ML estimates for possibly hypothetical materials (not calculations)

ML-r²SCAN and r²SCAN+rVV10 gives BaGa2Sb2 (Pnma) an electronic permittivity of 17.
ML-HSE gives InLa2F9 (P321) an electronic permittivity of 2.5.